Surrogate-model predictions for real and hypothetical materials (not first-principles results)

Q: What does ML-r²SCAN with HSE06 band edges give for the CuSe₂–6H-SiC(0001̄) interface (remark: this method failed a lab check)?
A: The Schottky barrier Φn is 1.66 eV.

Task: estimate the ML-r²SCAN with HSE06 band edges result for the Ti₃Pd₅–ZnO(101̄0) interface (remark: this method failed a lab check).
Answer: Schottky barrier Φn -0.24 eV

Q: What does ML-r²SCAN with HSE06 band edges give for the Sc₃In–Si(111) interface (remark: this method failed a lab check)?
A: The Schottky barrier Φn is 0.20 eV.

Task: estimate the ML-r²SCAN with HSE06 band edges result for the VIr₃–4H-SiC(0001) interface (remark: this method failed a lab check).
Answer: Schottky barrier Φn 1.94 eV

Q: What does ML-r²SCAN with HSE06 band edges give for the Nb₃Ga–Si(111) interface (remark: this method failed a lab check)?
A: The Schottky barrier Φn is 0.33 eV.

Q: What does ML-r²SCAN with HSE06 band edges give for TaAl3 on SiGe(001) (remark: this method failed a lab check)?
A: The Schottky barrier Φn is 0.55 eV.

Task: estimate the ML-r²SCAN with HSE06 band edges result for the IrSn–Ge(110) interface (remark: this method failed a lab check).
Answer: Schottky barrier Φn 0.66 eV

Q: What does ML-r²SCAN with HSE06 band edges give for the V₂C–Si(001) interface, with segregated Sb (remark: this method failed a lab check)?
A: The Schottky barrier Φn is 0.41 eV.

Q: What does ML-r²SCAN with HSE06 band edges give for Y2C on GaP(001) (remark: this method failed a lab check)?
A: The Schottky barrier Φn is 0.80 eV.

Task: estimate the ML-r²SCAN with HSE06 band edges result for Nb3Te on ZnO(000-1) (remark: this method failed a lab check).
Answer: Schottky barrier Φn 0.20 eV

Q: What does ML-r²SCAN with HSE06 band edges give for the VFe–6H-SiC(0001) interface (remark: this method failed a lab check)?
A: The Schottky barrier Φn is 0.96 eV.

Task: estimate the ML-r²SCAN with HSE06 band edges result for the YAg–GaP(001) interface (remark: this method failed a lab check).
Answer: Schottky barrier Φn 0.79 eV

Q: What does ML-r²SCAN with HSE06 band edges give for the Nb₃Au₂–ZnO(0001) interface (remark: this method failed a lab check)?
A: The Schottky barrier Φn is -0.69 eV.

Task: estimate the ML-r²SCAN with HSE06 band edges result for the V₂C–AlN(101̄0) interface (remark: this method failed a lab check).
Answer: Schottky barrier Φn 2.42 eV

Task: estimate the ML-r²SCAN with HSE06 band edges result for the PtBi₂–4H-SiC(0001̄) interface (remark: this method failed a lab check).
Answer: Schottky barrier Φn 1.28 eV

Q: What does ML-r²SCAN with HSE06 band edges give for the VCoSi–O-terminated diamond(001) interface (remark: this method failed a lab check)?
A: The Schottky barrier Φn is 3.21 eV.

Q: What does ML-r²SCAN with HSE06 band edges give for the V₂Ga₅–CdS(101̄0) interface (remark: this method failed a lab check)?
A: The Schottky barrier Φn is 0.16 eV.

Task: estimate the ML-r²SCAN with HSE06 band edges result for the ScGe–GaP(110) interface (remark: this method failed a lab check).
Answer: Schottky barrier Φn 1.07 eV

Task: estimate the ML-r²SCAN with HSE06 band edges result for the Sc₃RuC₄–ZnS(001) interface (remark: this method failed a lab check).
Answer: Schottky barrier Φn 0.76 eV

Task: estimate the ML-r²SCAN with HSE06 band edges result for LaGe on InP(001) (remark: this method failed a lab check).
Answer: Schottky barrier Φn 0.04 eV

Q: What does ML-r²SCAN with HSE06 band edges give for the YPt₂–4H-SiC(0001̄) interface (remark: this method failed a lab check)?
A: The Schottky barrier Φn is 1.08 eV.

Task: estimate the ML-r²SCAN with HSE06 band edges result for the Pt₂Ga₃–GaAs(001) interface (remark: this method failed a lab check).
Answer: Schottky barrier Φn 0.74 eV

Task: estimate the ML-r²SCAN with HSE06 band edges result for the Sb–H-terminated diamond(001) interface (remark: this method failed a lab check).
Answer: Schottky barrier Φn 4.91 eV

Q: What does ML-r²SCAN with HSE06 band edges give for the IrGe–SiGe(110) interface (remark: this method failed a lab check)?
A: The Schottky barrier Φn is 0.84 eV.